Output of a DFT surrogate for materials that may not exist

[ML-DFT (r2SCAN)] orthorhombic Nb₁₂SnTeO₂ in Amm2, no. 38: unscreened intraband plasma energy = 2.71 eV
[ML-DFT (r2SCAN)] orthorhombic La₄Rh₁₂B₃Bi in P2₁2₁2, no. 18: unscreened intraband plasma energy = 2.81 eV
[ML-r²SCAN+rVV10] orthorhombic LiSe in Cmcm, no. 63: unscreened intraband plasma energy = 4.56 eV
[ML-DFT (r2SCAN)] SrPdIn in P-62m: unscreened intraband plasma energy = 4.02 eV
[ML-DFT (r2SCAN)] hexagonal ScCr₃Ge₂ in P6₃/mmc, no. 194: unscreened intraband plasma energy = 2.52 eV
[ML-DFT (r2SCAN)] tetragonal Mg₂NiCoC in P4/mmm, no. 123: unscreened intraband plasma energy = 3.27 eV
[ML-DFT (r2SCAN)] rhombohedral Ir₄CuFe₃ in R3̄m, no. 166: unscreened intraband plasma energy = 4.32 eV
[ML-DFT (r2SCAN)] monoclinic Ca₂Rh₃Ga₅ in C2/c, no. 15: unscreened intraband plasma energy = 2.77 eV
[ML-DFT (r2SCAN)] orthorhombic LaAuAs₂Al in Imm2, no. 44: unscreened intraband plasma energy = 3.71 eV
[ML-DFT (r2SCAN)] monoclinic Y₈MgZn₂ in C2/m, no. 12: unscreened intraband plasma energy = 1.84 eV
[ML-DFT (r2SCAN)] rhombohedral La₂In₂Co₈Ag₅Pt in R3m, no. 160: unscreened intraband plasma energy = 3.25 eV
[ML-DFT (r2SCAN)] Sc2Cu2Mn in Immm: unscreened intraband plasma energy = 3.36 eV
[ML-DFT (r2SCAN)] tetragonal Ni₅Pd₄ in I4/mmm, no. 139: unscreened intraband plasma energy = 6.06 eV
[ML-DFT (r2SCAN)] monoclinic Zr₃NiGa₃ in C2/m, no. 12: unscreened intraband plasma energy = 2.57 eV
[ML-DFT (r2SCAN)] tetragonal Mg₄RhPt₃ in P4/mmm, no. 123: unscreened intraband plasma energy = 5.36 eV
[ML-DFT (r2SCAN)] orthorhombic CaPd₂Ge in Pnma, no. 62: unscreened intraband plasma energy = 3.75 eV
[ML-DFT (r2SCAN)] tetragonal Fe₉HBr₉ in P4₂/mcm, no. 132: unscreened intraband plasma energy = 1.15 eV
[ML-DFT (r2SCAN)] tetragonal CaIn₆As₂ in P4/mmm, no. 123: unscreened intraband plasma energy = 5.08 eV
[ML-DFT (r2SCAN)] monoclinic Sr₆Sb₂O in C2/m, no. 12: unscreened intraband plasma energy = 1.69 eV
[ML-DFT (r2SCAN)] orthorhombic Sc₂Sn₃ in Fdd2, no. 43: unscreened intraband plasma energy = 3.10 eV
[ML-DFT (r2SCAN)] orthorhombic ThTi₂Ni₂ in Cmmm, no. 65: unscreened intraband plasma energy = 4.03 eV
[ML-DFT (r2SCAN)] orthorhombic Pt₃Zn₃Ga₂ in Cmcm, no. 63: unscreened intraband plasma energy = 5.53 eV
[ML-DFT (r2SCAN)] Co4Pd3In in R-3m: unscreened intraband plasma energy = 5.46 eV
[ML-DFT (r2SCAN)] tetragonal Y₄NiIr₄Au in I4mm, no. 107: unscreened intraband plasma energy = 3.23 eV
[ML-DFT (r2SCAN)] Ca4GaAlN2 in P-6m2: unscreened intraband plasma energy = 3.58 eV
[ML-DFT (r2SCAN)] tetragonal YNiLiAs₂ in I4̄m2, no. 119: unscreened intraband plasma energy = 3.58 eV
[ML-DFT (r2SCAN)] tetragonal LaIrPdIn₂ in P4/nmm, no. 129: unscreened intraband plasma energy = 4.05 eV
[ML-DFT (r2SCAN)] Ba3Rh4As4 in Pmmm: unscreened intraband plasma energy = 2.79 eV
[ML-DFT (r2SCAN)] tetragonal Sr₂LaCu₂ in I4₁/amd, no. 141: unscreened intraband plasma energy = 2.31 eV
[ML-DFT (r2SCAN)] tetragonal BaPt₂InSn in I4̄m2, no. 119: unscreened intraband plasma energy = 4.91 eV
[ML-DFT (r2SCAN)] hexagonal Sc₆Zn₂In₆Ge₄IrRu₆ in P6̄2m, no. 189: unscreened intraband plasma energy = 2.55 eV
[ML-DFT (r2SCAN)] Cu8B7AsPd8Rh16 in P4/mmm: unscreened intraband plasma energy = 3.92 eV